Surrogate-model predictions for materials that may not exist (not simulated directly)

HgIn2NpCl6 (mercury indium neptunium chloride) (R3, rhombohedral) by ML-HSE06 hybrid DFT -> estimated band gap 2.1 eV
Ce2RbSbS8 (Cm, monoclinic) by ML-HSE06 hybrid DFT -> estimated band gap 1.8 eV
C10H24N2O4 (C2/m, monoclinic) by ML-HSE06 hybrid DFT -> estimated band gap 6.7 eV
Ca6As3ClBr2 (P-3m1) by ML-DD-RSH-CAM with spin-orbit coupling -> estimated band gap 2.6 eV
Ba2PdThO6 (barium palladium thorium oxide) (Fm-3m, cubic) by ML-HSE06 hybrid DFT -> estimated band gap 3.5 eV
LaAgTa2O7 (lanthanum silver tantalum oxide) (Imma, orthorhombic) by ML-HSE06 hybrid DFT -> estimated band gap 3.2 eV
Ba4Ce2Pa2BeS13 (P21/c) by ML-HSE06 hybrid DFT -> estimated band gap 2.5 eV
In2B2TeS3Cl4 (P1, triclinic) by ML-HSE06 hybrid DFT -> estimated band gap 3.2 eV
Rb4Sb2S5 (Cm, monoclinic) by ML-HSE06 hybrid DFT -> estimated band gap 3.0 eV
BeMn4S8 (beryllium manganese sulfide) (F-43m, cubic) by ML-HSE06 hybrid DFT -> estimated band gap 0.0 eV
PbNb2O6 (lead niobium oxide) (R3, rhombohedral) by ML-HSE06 hybrid DFT -> estimated band gap 4.1 eV
langasite-type Ga2Ba3Ge4O14 by ML-HSE06 hybrid DFT -> estimated band gap 4.8 eV
Cs2PbGe (cesium lead germanide) (Ibca, orthorhombic) by ML-HSE06 hybrid DFT -> estimated band gap 1.1 eV
Ta3TeBr7 (Cm, monoclinic) by ML-HSE06 hybrid DFT -> estimated band gap 1.4 eV
MnAl2CrN4 (manganese aluminum chromium nitride) (I-4, tetragonal) by ML-GW (G0W0 from r2SCAN) -> estimated band gap 1.2 eV
RaHI (P4/nmm, tetragonal) by ML-HSE06 hybrid DFT -> estimated band gap 3.9 eV
BaLu2O4 (Fd-3m) by ML-HSE06 hybrid DFT -> estimated band gap 4.5 eV
Tl2AuCdScTe4 (Cm) by ML-HSE06 hybrid DFT -> estimated band gap 1.0 eV
Sr2YAl3Hf2O12 (I41/acd) by ML-HSE06 hybrid DFT -> estimated band gap 6.1 eV
Ta2VO7 (tantalum vanadium oxide) (P21, monoclinic) by ML-HSE06 hybrid DFT -> estimated band gap 2.6 eV
C10H8N2O2Se (P-1, triclinic) by ML-HSE06 hybrid DFT -> estimated band gap 2.9 eV
Mg3BeTe4 (magnesium beryllium telluride) (I-42m, tetragonal) by ML-DD-RSH-CAM with spin-orbit coupling -> estimated band gap 3.5 eV
Cd3Pd(H2PS3)8·4H2O (P1) by ML-HSE06 hybrid DFT -> estimated band gap 2.6 eV
C18H20 (P21/c, monoclinic) by ML-HSE06 hybrid DFT -> estimated band gap 4.5 eV
Tm3ScS6 (thulium scandium sulfide) (Ia-3, cubic) by ML-DD-r2SCANH (remark: 4f levels left out) -> estimated band gap 3.5 eV
Ti3Sc9P4Se20 (Pmmm, orthorhombic) by ML-HSE06 hybrid DFT -> estimated band gap 0.1 eV
Co3Bi3Te10Pt5 (R-3m, rhombohedral) by ML-HSE06 hybrid DFT -> estimated band gap 0.0 eV
La4Mg2Rh2O11 (lanthanum magnesium rhodium oxide) (Pm, monoclinic) by ML-HSE06 hybrid DFT -> estimated band gap 2.4 eV
S20H36N4O10 (P-1, triclinic) by ML-HSE06 hybrid DFT -> estimated band gap 3.7 eV
Mg6Rb2Sb5HO (I4/mcm, tetragonal) by ML-HSE06 with spin-orbit coupling -> estimated band gap 1.0 eV
Hf2N2Te (P42/nmc) by ML-HSE06 hybrid DFT -> estimated band gap 1.4 eV
Al3Li9Ge6P34 (Fmmm, orthorhombic) by ML-GW (G0W0 from r2SCAN) -> estimated band gap 1.8 eV